At the ML-r2SCAN+rVV10 level, Mg₃(BO₃)(OH)₂Cl [P2₁/m, monoclinic] shows a static εr of 6.37.
According to ML-r²SCAN, a RaIrO₃(211) slab [Pm3̄m, cubic] has a specific surface energy of 0.82 J m-2.
At the ML-r2SCAN+rVV10 with HSE06 band edges level, the point defect K_{U} in K₂Li₂US₄ [C2/m, monoclinic] (remark: further charges may be stable) shows a transition level ε(-/0) measured from the VBM of 0.86 eV.
At the ML-r2SCAN+rVV10 with HSE06 band edges level, a ZrSi(001) (Cmcm) contact on BiS₂(110) (C2/m) (remark: this method failed a lab check) shows an n-SBH of 0.35 eV.
At the ML model of the study of adsorption in HSE06 (starting from r2SCAN's structures) level, the (113) surface of Sc2OsIn [P4/mmm] shows an O adsorption energy (HSE06) of -2.47 eV.
According to ML-r2SCAN with HSE06 band edges, YRh2 on Si(001), with segregated Ba (remark: this method failed a lab check) has an n-SBH of 0.43 eV.
According to ML-r²SCAN, MgRuPt₂ [Imm2, orthorhombic] has a G-modulus of 97 GPa.
At the ML-r2SCAN+rVV10 level, ordered AgAlTe₀.₅Se₁.₅ [C2, monoclinic] shows an average lattice thermal conductivity κL at 300 K without isotope scattering (Boltzmann transport equation, r2SCAN) of 0.70 W/mK.